Estimates for ideal, clean interfaces

Calculations on I4/mmm Th2N2Te(101) on R-3m BaSiF6(11-20) with surrogate r2SCAN+rVV10 yield an ideal work of separation of 0.56 J m⁻². Calculations on a film of Ca(001) on Li-terminated LiAlO₂(101) with surrogate r2SCAN+rVV10 (remark: this method failed a lab check: a work of adhesion's change between two substrates) yield an ideal work of separation of 0.71 J m⁻².